Surrogate-model predictions

formula  functional  remark  result
scandium(0001) coating on lithium metasilicate (100)  surrogate r²SCAN+rVV10  this method failed a lab check: a work of adhesion's change between two substrates  interface separation energy 1.1 J/m²
I41md NbP(103) on P63/mmc NiSb(10-10)  surrogate r²SCAN+rVV10  -  work of separation per unit area 1.5 J/m²